To the reader: each result here is what a machine-learned model estimates the named functional would give, not a calculation or measurement. Some random noise has been added.

For a vacancy of Zn next to Sb on Ga's site in InGaZnO4 (P2/m, an ordered alloy), we find the estimated HSE06 binding energy of the complex for neutral defects (positive = bound) to be about 4.5 eV.
Question: For the O$_{C}$–Ti$_{i}$ complex in 3C-silicon carbide, what is the binding energy E$_{b}$ (energy cost of separating the pair) for neutral pair from neutral constituents in estimated HSE06? Answer: about 2.15 eV.
Entry for a close oxygen Frenkel pair in ferroelectric orthorhombic HfO$_{2}$: estimated HSE06 association energy for neutral pair from neutral constituents (positive means attraction) = 7.5 eV.
Using estimated HSE06, we find that the binding energy (energy cost of separating the pair) for neutral pair from neutral constituents for the (Zr_Ca + Sb_F) complex in cubic CaF2 (#225) is 3.24 eV.
If estimated HSE06 is used for a silicon–bromine defect pair (Si_Se–Br_Se) in zinc-blende ZnSe (F-43m, cubic), the resulting E_bind (positive if bound) for neutral pair from neutral constituents is 2.18 eV.
The estimated HSE06 data give the binding energy E_b (neutral pair from neutral constituents, isolated defects minus complex) for As on Al's site next to W on Al's site in theta-Al2O3 (C2/m) as 1.6 eV.
Checked the estimated HSE06 complex binding energy for neutral pair from neutral constituents (positive if bound) for interstitial Co next to interstitial Li in C (Fd-3m) and got 2.34 eV.
